Estimates for ideal, clean interfaces

compound	method	remark	work of separation (WoS) [J/m2]
film of Ag2BaSnS4(100) on strontium fluoride (111)	ML-estimated r²SCAN+rVV10	-	0.45
film of BaMoO3(100) on BaNb7O9(001)	ML-estimated r²SCAN+rVV10	-	3.08
film of PdHg(110) on BiCuS2(001)	ML-estimated r²SCAN+rVV10	this method failed a lab check: work of separation	0.93
film of beryllium(0001) on Ti4O5(100)	ML-estimated r²SCAN+rVV10	-	2.56
Fd-3m Ge(100) on F-43m NbFeSb(110)	ML-estimated r²SCAN+rVV10	-	2.63
film of silver(110) on tantalum disilicide (0001)	ML-estimated r²SCAN+rVV10	-	2.3
film of platinum silicide (101) on rhodium(100)	ML-estimated r²SCAN+rVV10	-	4.05
film of platinum manganese (001) on arsenic telluride (100)	ML-estimated r²SCAN+rVV10	this method failed a lab check: work of separation	2.45
P-62m Pd2Si(11-21) on C2/m CoGe(100)	ML-estimated r²SCAN+rVV10	-	2.83
film of nickel antimonide (10-11) on zirconium monotelluride (10-10)	ML-estimated r²SCAN+rVV10	-	1.17
film of Nb4AlC3(0001) on beryllium oxide (0001)A	ML-estimated r²SCAN+rVV10	this method failed a lab check: work of separation	2.74
film of zirconium monosilicide (111) on CuAl(10-1)	ML-estimated r²SCAN+rVV10	-	2.47
I41/a SrMoO4(112) on Pmn21 Ag3PSe4(010)	ML-estimated r²SCAN+rVV10	-	0.46
film of tantalum ditelluride (20-1) on Ti3B4(001)	ML-estimated r²SCAN+rVV10	-	1.67
film of Ag3Sn(100) on AlInN2(100) [wurtzite (11-20)]	ML-estimated r²SCAN+rVV10	this method failed a lab check: work of separation	1.65
film of ScPd3(100) on hafnium nitride (100)	ML-estimated r²SCAN+rVV10	-	3.08
film of vanadium dihydride (111) on barium iodide (001)	ML-estimated r²SCAN+rVV10	this method failed a lab check: work of separation	0.37
film of magnesium(10-11) on Na2PtO2(001)	ML-estimated r²SCAN+rVV10	this method failed a lab check: work of separation	0.81
film of indium(101) on Mg4Ta2O9(0001)	ML-estimated r²SCAN+rVV10	this method failed a lab check: work of separation	0.6
film of Hf3AlN(001) on pentaniobium trisilicide (101)	ML-estimated r²SCAN+rVV10	-	4.04
P6/mmm ThIr5(10-10) on F-43m AlAs(110)	ML-estimated r²SCAN+rVV10	this method failed a lab check: work of separation	2.68
film of LaCuO2(01-12) on RbTmS2(10-14)	ML-estimated r²SCAN+rVV10	-	0.92
Cmcm ZrSi2(010) on R32 Ni3S2(10-11)	ML-estimated r²SCAN+rVV10	-	2.78
film of tetragonal yttrium disilicide (001) on chromium monoboride (010)	ML-estimated r²SCAN+rVV10	-	5.2